# Learned estimates of DFT results for materials that may not exist

crystal & space group & system & theory & remark & result \\
\hline
amorphous FeCoB (atomic ratio Fe:Co:B = 72:6:22) & - & - & ML-r2SCAN & a learned potential made the glass & density 7.39 g/cm³ \\
a-Mg$_{0.6}$Hf$_{0.4}$O$_{1.4}$/4H-SiC insulator-semiconductor interface & - & - & ML-r²SCAN with hybrid band edges & a learned potential made the glass; this method failed a lab check & electron barrier 0.53 eV \\
KCu$_4$AsS$_4$ & No. 4 & N at the S position & ML-HSE06 & further charges may be stable & transition level above valence band (0/-1) 0.19 eV \\
BaCoRuAs$_2$ & No. 119 & - & ML-r2SCAN & - & plasma frequency 2.96 eV \\
amorphous ZrSbTeS (atomic ratio Zr:Sb:Te:S = 11:28:13:48) & - & - & ML-r²SCAN+rVV10 & a learned potential made the glass & Young's modulus 25.2 GPa \\
La$_4$PdSe$_2$S & No. 10 & (001) surface & ML-r²SCAN+rVV10 & - & surface energy 1.17 J/m2 \\
amorphous Co62Fe27B11 & - & - & ML-r2SCAN & a learned potential made the glass & formation energy 0.05 eV/atom \\
Mg$_5$Pd$_4$Cu & No. 123 & (221) surface & ML-r2SCAN & - & adsorption energy of F by r2SCAN -2.06 eV \\
shandite Co$_3$InSnS$_2$ & - & - & ML-DD-r²SCANH with spin-orbit coupling & - & estimated band gap 0.38 eV \\
As$_2$Se$_2$S & No. 12 & (100) surface & ML-r²SCAN+rVV10 & - & ionization potential 5.36 eV \\
CoMnO$_2$ & No. 12 & - & ML-r²SCAN+U & - & electron effective mass 0.87 m_e \\
YPt & No. 62 & - & ML-r2SCAN & - & mean linear thermal expansion at 300 K 10.3 ppm/K \\
Rh$_2$Ir$_5$ & No. 194 & - & ML-r2SCAN & - & mean linear thermal expansion at 300 K 6.8 ppm/K \\
Y(0001) contact to 1L-HfS$_2$ & - & - & ML-r²SCAN+rVV10 with HSE06 band edges & this method failed a lab check & electron barrier 0.32 eV \\
Na$_2$Nd$_2$In$_2$SeS$_6$ & No. 139 & P at the S position & ML-HSE06 & further charges may be stable; 4f levels left out & transition level above valence band (+1/0) 0.76 eV \\
ZrTaN$_2$ & No. 166 & - & ML-r2SCAN & - & bulk modulus 307 GPa \\